Estimates, from a fitted model

For each compound: ML-estimated C11 [gigapascals]; ML-estimated Debye θ [K]; ML-estimated enthalpy of formation [eV/atom]; ML-estimated mean atomic volume [Å³]; ML-estimated thermal conductivity κ [W/(m K)]
NiClF is 114 304 -1.60 15.6 5.1
Mn0.82Re0.18O2 (P4_2/mnm, no. 136) is 244 563 -1.86 10.2 6.2
Ni2YGeB2 is 262 455 -0.60 12.4 20.7
ZrO12 is 41.4 269 -0.57 15.0 1.80
Cd4RbSb3 is 49.1 121 -0.22 31 0.77
Er3Mn3SiSn2 (P-62m) is 136 272 -0.55 21 1.92
VInO2 is 199 364 -1.97 13.0 4.54
GdO2Si2 is 208 422 -2.15 15.7 7.2
LiGdF4 (lithium gadolinium fluoride) is 108 364 -4.03 12.3 4.30
RhSb2.88Te0.12 is 182 266 -0.36 24 5.4
Sr1.6Ca0.4MnSO6 is 133 412 -2.63 13.2 1.57
Zn2SeO4 is 86 306 -1.45 13.7 1.78
HTaO3 is 328 491 -2.47 9.8 5.2
Ge6O is 114 304 -0.29 21 4.59
Nb2S5 is 86 293 -0.98 20 3.04
Cu0.95Ni0.05 is 186 351 0.00 11.7 235